Machine-learning estimates, not calculations

I-43d yttrium sesquicarbide (110) on an I4/mcm pentamolybdenum trisilicide (110) substrate was studied in ML-estimated r²SCAN+rVV10, where its work of separation equals 2.91 J m-2.

Fm-3m Na2Se(110) on I-42m Cu2HgSiTe4(110) was studied in ML-estimated r²SCAN+rVV10, where its work of separation equals 0.67 J m-2.

Within ML-estimated r²SCAN+rVV10, P6/mmm yttrium disilicide (11-20) on an I4/mcm barium ditelluride (112) substrate (remark: this method failed a lab check: work of separation) is found to have a work of separation of 0.85 J m-2.

I4/mcm dinickel boride (101) on a Fm-3m rhodium (111) substrate was studied in ML-estimated r²SCAN+rVV10, where its work of separation equals 4.46 J m-2.

Fm-3m diiridium phosphide (111) on a Pnma lead chloride (101) substrate was studied in ML-estimated r²SCAN+rVV10 (remark: this method failed a lab check: work of separation), where its work of separation equals 0.78 J m-2.

Within ML-estimated r²SCAN+rVV10, Pm-3m ThRh3 (110) on a P6/mmm LaGa2 (10-11) substrate is found to have a work of separation of 3.68 J m-2.

Within ML-estimated r²SCAN+rVV10, I4/mmm Ba2ZnN2 (110) on an Imma zinc orthostannate (001) [spinel (100)] substrate is found to have a work of separation of 2.2 J m-2.

Fm-3m palladium (100) on an I4/m digallium pentatelluride (100) substrate was studied in ML-estimated r²SCAN+rVV10 (remark: this method failed a lab check: work of separation), where its work of separation equals 2.49 J m-2.

Within ML-estimated r²SCAN+rVV10, P6_3/mmc niobium diselenide (0001) on a Fm-3m rubidium hexachloroplatinate (100) substrate (remark: this method failed a lab check: work of separation) is found to have a work of separation of 0.19 J m-2.

Within ML-estimated r²SCAN+rVV10, a film of zinc (0001) on ζ-Fe2N-structured divanadium carbide (111) (remark: this method has passed no lab check, and failed one on pairs that react) is found to have a work of separation of 2.69 J m-2.

Within ML-estimated r²SCAN+rVV10, Pnma TiSi(210) on Im-3m Mo(110) is found to have a work of separation of 4.03 J m-2.

Within ML-estimated r²SCAN+rVV10, Pm-3m TbZn(111) on Fm-3m ScS(100) is found to have a work of separation of 1.58 J m-2.

P4/mmm CoPt (001) on a P6/mmm zirconium diboride (10-11) substrate was studied in ML-estimated r²SCAN+rVV10, where its work of separation equals 4.2 J m-2.

Ibam Ti6Ge5 (110) on an I-42d CuBSe2 (103) substrate was studied in ML-estimated r²SCAN+rVV10 (remark: this method failed a lab check: work of separation), where its work of separation equals 2.07 J m-2.

Within ML-estimated r²SCAN+rVV10, P-6m2 tantalum nitride (11-20) on an I4_1/amd hafnium silicate (101) substrate (remark: this method failed a lab check: work of separation) is found to have a work of separation of 2.47 J m-2.

P2_1/m hexaindium heptasulfide (001) on a P3_121 germanium dioxide (10-11) substrate was studied in ML-estimated r²SCAN+rVV10, where its work of separation equals 0.89 J m-2.

Within ML-estimated r²SCAN+rVV10, Pm-3m SrHg (110) on a Fm-3m lanthanum (111) substrate is found to have a work of separation of 1.42 J m-2.

R-3c gallium oxide (10-11) on a P-3m1 BaMg2As2 (0001) substrate was studied in ML-estimated r²SCAN+rVV10, where its work of separation equals 1.68 J m-2.

Within ML-estimated r²SCAN+rVV10, I4/mcm Ta2Ni (110) on a P-62m CaAgAs (10-10) substrate (remark: this method failed a lab check: work of separation) is found to have a work of separation of 3.09 J m-2.

Within ML-estimated r²SCAN+rVV10, P4_2/mnm iridium oxide (110) on a Pm-3m BaNbO3 (100) substrate is found to have a work of separation of 3.27 J m-2.

P4/mbm V3B2 (201) on a P-4m2 AlGaAs2 (112) [zincblende (110)] substrate was studied in ML-estimated r²SCAN+rVV10 (remark: this method failed a lab check: work of separation), where its work of separation equals 2.39 J m-2.

Pnma BaCu2S2(100) on P4/nmm LaOCl(001) was studied in ML-estimated r²SCAN+rVV10, where its work of separation equals 0.49 J m-2.

Within ML-estimated r²SCAN+rVV10, a film of thallium (0001) on fluorite-structured thorium dioxide (110) (remark: this method failed a lab check: a work of adhesion's change between two substrates) is found to have a work of separation of 0.63 J m-2.

TiAl(101) on YTaO4(010) (M′-fergusonite structure) was studied in ML-estimated r²SCAN+rVV10 (remark: this method failed a lab check: a work of adhesion's change between two substrates), where its work of separation equals 1.43 J m-2.